Surrogate-model predictions

crystal; symmetry; case; functional; remark; result
m-zirconium(IV) oxide; -; (Mg_Zr + Y_Zr) complex; ML-predicted HSE; shallow levels aren't counted; ε(+/0) − E_v 0.62 eV
alpha-quartz GeO2; P3121; Te on O's site next to Y on Ge's site; ML-predicted HSE; shallow levels aren't counted; ε(2+/+) − E_v 1.59 eV